A fitted model's guesses for possibly hypothetical materials (not simulated directly)

ML-DFT-r2SCAN run on O3Sn2Sr (Pcca) finished: ε_∞ (r2SCAN) = 4.46
ML-r²SCAN+U run on Ba8Cu6I2O15 (Fm-3m) finished: estimated band gap E_g = 0.11 eV
ML-DFT-r2SCAN run on AuTiZn2 (F-43m) finished: shear modulus = 28.7 GPa
ML-r²SCAN+rVV10 with HSE06 band edges run on Mg(0001)/PtTe2 monolayer contact (remark: this method failed a lab check) finished: Schottky barrier Φ_n = 0.85 eV
ML-r²SCAN+rVV10 run on CaCl5HgRb (C2/c) finished: CBM effective mass = 0.70 mₑ
ML-DFT-HSE06 run on Ge3N5Y (Pna21) finished: estimated band gap E_g = 3.76 eV
ML-DFT-HSE06 run on MoN4O12 (P-1) finished: ε_∞ = 2.73
ML-r²SCAN with HSE06 band edges run on Rh3Se8 on AlP(001) (remark: this method failed a lab check) finished: Schottky barrier Φ_n = 0.77 eV
ML-DFT-HSE06 run on Ag2ZnGeSe4 (I-42m), Ag vacancy (remark: further charges may be stable) finished: acceptor ionization energy (0/-1) = 0.07 eV
an ML model of a dielectric-dependent hybrid + spin-orbit coupling run on KNbO3/YSc0.5In0.5O3 heterostructure on a (001) AgNbO3 substrate (remark: this method failed a lab check) finished: band offset VBM(first layer) − VBM(second layer) = 0.13 eV
ML-DFT-HSE06 run on CdTe2Zn (I-42d), Te self-interstitial (Te_i) (remark: further charges may be stable) finished: (+1/0) level relative to the valence band maximum = 0.33 eV
ML-DFT-HSE06 run on S3SeSi2 (P2221) finished: estimated band gap E_g = 3.47 eV
ML-DFT-HSE06 run on Li2MgSe4Th (P1) finished: estimated band gap E_g = 2.65 eV
ML-DFT-r2SCAN run on Sr3CdTa2O9 (P21), (101) surface, from the bulk band edges finished: valence band maximum below the vacuum level = 5.41 eV
ML-DFT-PBEsol run on Hf2Si2Ta(211) surface (P4/mbm) finished: work function Φ = 4.12 eV
ML-r²SCAN+rVV10 run on AlKO2(010) surface (Pna21) finished: γ_surf = 1.33 J/m²
ML-DFT-r2SCAN run on Y6AsSb3S2 (C2/m) finished: shear modulus = 48.6 GPa
ML-r²SCAN+D3 run on germanium-arsenic-antimony-tellurium glass (22 at.% Ge, 14 at.% As, 5 at.% Sb and 59 at.% Te) (remark: a learned potential made the glass) finished: formation energy per atom = 0.07 eV atom⁻¹
ML-r²SCAN+rVV10 run on Zn(10-10)/Bi2Se3 monolayer contact finished: unrelaxed interfacial cleavage energy = 0.42 J/m²
ML-r²SCAN+U run on Cs6O7Ti2 (P21/c) finished: estimated band gap E_g = 3.91 eV
ML-r²SCAN+rVV10 run on As2CdSb4Sr (I212121) finished: ω_p = 1.60 eV
ML-DFT-HSE06 run on Yb6VZn3Te14 (P-4m2) finished: estimated band gap E_g = 0.00 eV
ML-DFT-HSE06 run on RhS9Se3Si4V3 (Cm) finished: estimated band gap E_g = 1.65 eV
ML-DFT-r2SCAN run on Ac5Sn3I (P63/mcm) finished: compression modulus = 44.2 GPa
ML-RPBE run on Ta2Mg17 (R-3m), (0001) surface finished: energy of nitrogen adsorption with the revised Perdew–Burke–Ernzerhof (RPBE) functional = -1.09 eV
ML-DFT-r2SCAN run on Ca7O6Se (Ibam) finished: effective hole mass = 1.38 mₑ
ML-r²SCAN+rVV10 run on Ag2CdIn2S8Zn3(102) surface (P-4) finished: γ_surf = 0.64 J/m²
ML-r²SCAN+rVV10 with HSE06 band edges run on tetragonal HfO2(100) deposited on PbFCl-type LaSF(101), lattice match 3 finished: band offset VBM(film) − VBM(substrate) = -1.40 eV
ML-DFT-r2SCAN run on Ca2CoCu6La12Si5 (P4mm) finished: estimated band gap E_g = 0.00 eV
ML-DFT-r2SCAN run on non-crystalline cobalt-iron-tantalum-phosphorus (39 at.% Co, 32 at.% Fe, 11 at.% Ta and 18 at.% P) (remark: a learned potential made the glass; the modulus is about 15% above a fully relaxed glass's) finished: E-modulus = 164 GPa
ML-r²SCAN+rVV10 run on monolayer ZrSe2 on TiN(100) finished: unrelaxed interfacial cleavage energy = 1.00 J/m²
ML-r²SCAN+rVV10 run on IrSb2O5 (Pmmn), (100) surface finished: work function Φ = 4.91 eV